None of the values below was calculated or measured; each is a machine-learned estimate of what the named method would yield. Some random noise has been added.

Density functional theory with ML-estimated r2SCAN puts the segregation energy (final minus initial energy as the dopant leaves the semiconductor interior for the best interface site) for substitutional As on the Si site at the interface of Hf5Ge3 on SiGe(110) (remark: an idealized interface) at about -1.11 eV.
The entry for the complex formed when a single Cr interstitial joins a cluster of four S substituted next to a vacancy in germanium records the ML-estimated HSE06 neutral-interstitial binding energy as about 1.7 eV.
Density functional theory with ML-estimated r2SCAN puts the bulk-to-interface transfer energy (dopant energy at the best interface site minus that in the semiconductor) for the N_Si substitutional defect at the SiGe(110) face beneath a layer of Zn (hcp) (remark: an idealized interface) at -1.6 eV.
According to ML-estimated r2SCAN, the minimum segregation energy (interface minus semiconductor interior, at the most favourable site) for substitutional Be on the Ge site located at the Ge(110)/Sr5Ge3 (relaxed from COD 8101451) boundary (remark: an idealized interface) equals -0.5 eV.
In ML-estimated r2SCAN, the relaxed work of separation associated with the Au(111)/scheelite-type BaWO4(001) interface with a sheet density of 1.1e15 S atoms per cm² (remark: not checked against measurements) is 0.0 J/m2.
The entry for a vacant site bordered by one S and two Al in substitutional positions in Ge (Fd-3m) (remark: all defects neutral) records the ML-estimated HSE06 overall binding energy as 3.3 eV.
The value we adopt for the ML-estimated HSE06 binding energy (separated minus paired, all defects neutral) of interstitial Zn and the Br_O substitutional defect side by side in rutile TiO2 is 0.2 eV.
For the Al-on-Si substitution at the boundary between Si(111) and a film of TaCr2 (remark: an idealized interface), we find the ML-estimated r2SCAN bulk-to-interface transfer energy (dopant energy at the best interface site minus that in the semiconductor) to be -1.63 eV.
